ML estimates (not first-principles results):

Task: estimate the ML-DFT-r2SCAN result for CsRb2Ga9 in I-4m2.
Answer: static dielectric constant 30.3

Q: What does ML-DFT-r2SCAN give for Rb3NpF8 in I4/mmm?
A: The static dielectric constant is 6.39.

Q: What does ML-DFT-r2SCAN give for Sc2Pd(HfO4)2 in P-1?
A: The static dielectric constant is 18.8.

Q: What does ML-r²SCAN+U and HSE06 give for Sr2AlVO6 in I4/mmm?
A: The static dielectric constant is 44.0.

Task: estimate the ML-r²SCAN and PBEsol+U result for LaSbS3 in Pna21.
Answer: static dielectric constant 28.6

Task: estimate the ML-DFT-r2SCAN result for Pt2HfO6 in P-31m.
Answer: static dielectric constant 16.0

Task: estimate the ML-r²SCANh result for Mg5Zn2O7 in I4.
Answer: static dielectric constant 12.1

Q: What does ML-r²SCAN and HSE06 give for CuN3 in P21/c?
A: The static dielectric constant is 7.3.